{"formula": "Y3Sc3Si4B14", "sg": "Imm2", "case": "(103) surface", "xc": "ML-r2SCAN meta-GGA", "electron work function [eV]": 3.84}
{"formula": "RhGe (rhodium monogermanide)", "sg": "I-42m, tetragonal", "case": "(101) surface plane", "xc": "ML-r2SCAN meta-GGA", "electron work function [eV]": 4.86}
{"formula": "Cr1 W1", "sg": "P4/nmm, tetragonal", "case": "(114) surface plane", "xc": "ML-r2SCAN meta-GGA", "electron work function [eV]": 4.10}
{"formula": "Ge3 Y1", "sg": "C2/m, monoclinic", "case": "(10-1) surface plane", "xc": "ML-r2SCAN meta-GGA", "electron work function [eV]": 4.16}
{"formula": "Si1 Te2 Y3", "sg": "Immm, orthorhombic", "case": "(011) surface plane", "xc": "ML-r2SCAN+rVV10", "electron work function [eV]": 3.10}
{"formula": "Hg1 Te2", "sg": "P6₃/mmc, hexagonal", "case": "(10-13) surface plane", "xc": "ML-rev-vdW-DF2", "electron work function [eV]": 4.84}
{"formula": "B1 Y3", "sg": "Pmma, orthorhombic", "case": "(111) surface plane", "xc": "ML-r2SCAN meta-GGA", "electron work function [eV]": 2.99}
{"formula": "Os1 Re8 Ru1", "sg": "C2, monoclinic", "case": "(100) surface plane", "xc": "ML-r2SCAN meta-GGA", "electron work function [eV]": 4.86}
{"formula": "PtAl4Ge5", "sg": "C2/m", "case": "(001) surface", "xc": "ML-r2SCAN meta-GGA", "electron work function [eV]": 4.76}
{"formula": "Ca1 Ir1 P2 Rh1", "sg": "C2/m, monoclinic", "case": "(001) surface plane", "xc": "ML-r2SCAN meta-GGA", "electron work function [eV]": 2.57}
{"formula": "Mn2Ni5Si", "sg": "Pbam", "case": "(041) surface", "xc": "ML-r2SCAN meta-GGA", "electron work function [eV]": 4.84}
{"formula": "GaAl5N4", "sg": "R3m", "case": "(01-18) surface", "xc": "ML-r2SCAN meta-GGA", "electron work function [eV]": 3.63}